Estimates for ideal, clean interfaces

[ML-estimated r2SCAN+rVV10] SrMoO₃(110) with a CuZn(110) overlayer (remark: this method has passed no lab check, and failed one on pairs that react): work of separation (WoS) = 1.1 J m-2
[ML-estimated r2SCAN+rVV10] HoHg(110) [Pm3̄m]/Bi₄Ge₃O₁₂(110) [I4̄3d] (remark: this method failed a lab check: work of separation): work of interfacial separation = 2.9 J m-2